Rough figures, taken from calculations and perturbed at random.

Evaluating the electron barrier from the lower sheet into the upper for monolayer MgAl2Se4 stacked on monolayer SnS2 (remark: unreliable, as it has next to no gap) with approximate r2SCAN+rVV10 with HSE06 band edges gives 1.3 eV.
Approximate r2SCAN+rVV10 with HSE06 band edges electron barrier from the lower sheet into the upper for monolayer CdPSe3 stacked on monolayer ZrNI: about 0.6 eV.
The approximate r2SCAN+rVV10 with HSE06 band edges electron barrier from the lower sheet into the upper for monolayer LaOBr stacked on monolayer BiClTe is 1.85 eV.
If approximate r2SCAN+rVV10 with HSE06 band edges is used for monolayer CdCl2 stacked on monolayer BiI3, the resulting electron barrier from the lower sheet into the upper is 1.27 eV.
If you need the electron barrier from the lower sheet into the upper for monolayer InOBr stacked on monolayer InSe, approximate r2SCAN+rVV10 with HSE06 band edges gives -0.03 eV.
For monolayer LaOCl stacked on monolayer TeO2, the electron barrier from the lower sheet into the upper at the approximate r2SCAN+rVV10 with HSE06 band edges level of theory is about 1.1 eV.
Next is monolayer Sb2Te2Se stacked on monolayer SnS2, where approximate r2SCAN+rVV10 with HSE06 band edges puts the electron barrier from the lower sheet into the upper at 1.02 eV.
In approximate r2SCAN+rVV10 with HSE06 band edges, the electron barrier from the lower sheet into the upper associated with LaOCl on MoS2 is about 2.16 eV.
With the approximate r2SCAN+rVV10 with HSE06 band edges functional, the electron barrier from the lower sheet into the upper for monolayer LaOCl stacked on monolayer antimonene works out to about 1.51 eV.
In the approximate r2SCAN+rVV10 with HSE06 band edges description of monolayer SnSb2Te4 stacked on monolayer PbI2, the electron barrier from the lower sheet into the upper is -0.2 eV.
